Estimated by a model fitted to DFT

| Compound | Symmetry | Case | Functional | Remark | Result |
|---|---|---|---|---|---|
| hexagonal gallium(III) nitride | - | pair made of an interstitial Mn atom and an interstitial H atom | ML-estimated DFT-HSE06 | shallow levels aren't counted | transition level above valence band (+4/+3) 0.15 eV |
| quartz (silicon dioxide) | P3₂21 | pair made of a Fe atom occupying a Si lattice site and a Cu atom occupying a Si lattice site | surrogate DFT-HSE06 | shallow levels aren't counted | transition level above valence band (0/-1) 1.77 eV |
| w-aluminum nitride | - | pair made of an interstitial H atom and an Ag atom occupying an Al lattice site | estimated DFT-HSE06 | shallow levels aren't counted | transition level above valence band (0/-1) 1.52 eV |
| 2H-molybdenum disulphide | P6₃/mmc | pair made of a Sn atom occupying a Mo lattice site and an As atom occupying a S lattice site | ML-DFT-HSE06 | shallow levels aren't counted | transition level above valence band (0/-1) 0.2 eV |
| 4H-silicon carbide | P6₃mc | pair made of a Sb atom occupying a C lattice site and a K atom occupying a C lattice site | surrogate DFT-HSE06 | shallow levels aren't counted | transition level above valence band (0/-1) 2.1 eV |
| wurtzite zinc(II) oxide | - | pair made of an interstitial K atom and a Ge atom occupying a Zn lattice site | estimated DFT-HSE06 | shallow levels aren't counted | transition level above valence band (+2/+1) 1.89 eV |
| cubic indium(III) phosphide | F4̄3m | pair made of a Ga atom occupying a P lattice site and a Cd atom occupying an In lattice site | surrogate DFT-HSE06 | shallow levels aren't counted | transition level above valence band (+3/+1) 0.41 eV |
| β-silicon nitride | - | pair made of a S atom occupying a N lattice site and a Li atom occupying a Si lattice site | ML-DFT-HSE06 | shallow levels aren't counted | transition level above valence band (-1/-2) 2.04 eV |